Formula; Space group; System; Theory; Remark; Result
a-SiO2/a-HfO2 interface with Ta–Ce oxide interlayer (cation ratio 50:50, total cation dose 10.9×10¹⁴ cm⁻²); -; -; ML-r²SCAN; "a learned potential made the glass; this method failed a lab check; the HfO2 is largely crystalline"; ΔVth -0.434 V
Cd0.625Mg0.375S0.8125Te0.1875/GaSb0.375As0.625 heterojunction, coherently strained to (110)-oriented InP; -; -; ML-HSE06 + spin-orbit coupling; this method failed a lab check; VBO (Cd0.625Mg0.375S0.8125Te0.1875 − GaAs0.625Sb0.375) -1.49 eV
C15H10BrN3O5; P-1; -; ML-r²SCAN+rVV10; -; effective mass of electrons 7.9 m_0
interface between Ta2Si and ZnTe(001); -; -; ML-r²SCAN with HSE06 band edges; this method failed a lab check; electron Schottky barrier 1.36 eV
NiAl(110) on LiCl(001) (rock salt structure); -; -; ML-r²SCAN+rVV10; this method failed a lab check; interface separation energy 0.25 J/m^2
Ag2ZnSe2; C2/m; -; ML-r²SCAN; -; optical dielectric constant calculated with r2SCAN 8.4
Cs2TiGe3O9; P6_3/m; -; ML-r²SCANh; -; formation energy from the elements -2.25 eV atom⁻¹
Al12SbAs2P9; R-3m; -; ML-r²SCAN+rVV10; -; modulus of rigidity 43.9 GPa
ZnNi4AgSb2Pd4C4; R-3m; -; ML-r²SCAN; -; Drude plasma frequency 3.73 eV
SrBi2B4O10(01-1) surface; P-1; from the bulk band edges; ML-HSE; -; IP 6.83 eV
interface between Na(110) and Ti2N(101); -; -; ML-r²SCAN+rVV10; this method failed a lab check; interface separation energy 1.12 J/m^2
FeTe2; Pnnm; -; ML-r²SCAN; -; high-frequency dielectric constant 20.3
V3Sb(PO4)4; Pm; -; ML-r²SCAN+U; -; estimated energy band gap 1.00 eV
LaMg4Ge2; P42/mnm; -; ML-r²SCAN; -; resistivity ρ at 300 K 39.4 micro-ohm cm
amorphous Sb26Si15Ge8S24Se27; -; -; ML-r²SCAN+D3; a learned potential made the glass; energy of formation per atom -0.28 eV atom⁻¹
interface between LaTe and GaAs(001); -; -; ML-r²SCAN; -; interfacial energy 0.11 J/m^2
orthorhombic NiSi(001) on a rhombohedral ZnPdF6(0001) substrate; -; -; ML-r²SCAN+rVV10; this method failed a lab check; work of separation per unit area 4.65 J/m^2
cubic CsF(100) deposited on monoclinic GdNbO4(110), coincidence cell 2; -; -; ML-r²SCAN+rVV10 with HSE06 band edges; 4f levels left out; VBO (CsF − GdNbO4) -1.81 eV
Ga2O3; C2/m; N on O's site; ML-r²SCAN with HSE06 band edges; further charges may be stable; trap level Et − Ev (0/+) 1.47 eV
amorphous CuZrW (atomic ratio Cu:Zr:W = 57:30:13); -; -; ML-r²SCAN; a learned potential made the glass; ΔE_form 0.06 eV atom⁻¹
TiV4O10; C2/m; neutral Vac_O, O-rich chemical potentials; ML-r²SCAN+U; -; E_f 3.23 eV
amorphous Sn26.1Si4.7In3O66.2; -; -; ML-r²SCAN+rVV10; a learned potential made the glass; density 6.02 g/cc
PbSnO3/SrZrO3 heterojunction, coherently strained to (001)-oriented AgNbO3; -; -; an ML model of a dielectric-dependent hybrid + spin-orbit coupling; this method failed a lab check; CBO (SrZrO3 − PbSnO3) 1.79 eV
amorphous GeSbTe (atomic ratio Ge:Sb:Te = 38:10:52); -; -; an ML model of a learned potential; -; density 5.62 g/cc